Surrogate-model predictions

surrogate r2SCAN+rVV10 run on TiO (20-1) [C2/m] covered by GdSb (100) [Fm-3m] finished: ideal work of separation = 1.67 J/m2
surrogate r2SCAN+rVV10 run on Co (10-10) [P6_3/mmc] covered by V3B4 (110) [Immm] finished: ideal work of separation = 4.39 J/m2
surrogate r2SCAN+rVV10 run on LaFeO3 (100) [Pnma] covered by Mo (100) [Im-3m] (remark: this method failed a lab check: work of separation) finished: ideal work of separation = 2.58 J/m2
surrogate r2SCAN+rVV10 run on LaMg3 (110) [Fm-3m] covered by ZrRh3 (110) [Pm-3m] finished: ideal work of separation = 3.87 J/m2
surrogate r2SCAN+rVV10 run on P6/mmm NbB2(10-11) on Pn-3m SiC2N4(111) (remark: this method failed a lab check: work of separation) finished: ideal work of separation = 1.21 J/m2
surrogate r2SCAN+rVV10 run on V3Sn (100) [Pm-3n] covered by V3Ge (100) [Pm-3n] finished: ideal work of separation = 4.96 J/m2
surrogate r2SCAN+rVV10 run on P63/mmc Ti3Al(0001) on Fm-3m Ni(111) finished: ideal work of separation = 5.07 J/m2
surrogate r2SCAN+rVV10 run on P63/mmc V2GaC(0001) on I41/amd YVO4(110) (remark: this method failed a lab check: work of separation) finished: ideal work of separation = 2.34 J/m2
surrogate r2SCAN+rVV10 run on Ca-terminated orthorhombic perovskite-type CaZrO3 (010)/Ni (001) interface (remark: this method failed a lab check: a work of adhesion's change between two substrates) finished: ideal work of separation = 1.45 J/m2
surrogate r2SCAN+rVV10 run on P4/nmm BiOI(001) on R-3m CaCN2(01-12) finished: ideal work of separation = 0.25 J/m2
surrogate r2SCAN+rVV10 run on Ca (111) [Fm-3m] covered by LaPb3 (111) [Pm-3m] finished: ideal work of separation = 1.42 J/m2
surrogate r2SCAN+rVV10 run on NbC (100) [Fm-3m] covered by Ti8C5 (01-12) [R-3m] finished: ideal work of separation = 4.44 J/m2
surrogate r2SCAN+rVV10 run on K3OI (100) [Pm-3m] covered by BiInO3 (110) [Pna2_1] finished: ideal work of separation = 1.32 J/m2
surrogate r2SCAN+rVV10 run on TiSi2 (010) [Cmcm] covered by NdGa2 (0001) [P6/mmm] finished: ideal work of separation = 3.14 J/m2
surrogate r2SCAN+rVV10 run on scheelite-type CaMoO4 (112)/K (110) interface (remark: this method failed a lab check: a work of adhesion's change between two substrates) finished: ideal work of separation = 0.68 J/m2
surrogate r2SCAN+rVV10 run on Ga2Se3 (010) [Cc] covered by Nb2B3 (010) [Cmcm] (remark: this method failed a lab check: work of separation) finished: ideal work of separation = 2.34 J/m2
surrogate r2SCAN+rVV10 run on Pm-3n Nb3Sn(110) on P63/mmc Lu(0001) finished: ideal work of separation = 3.32 J/m2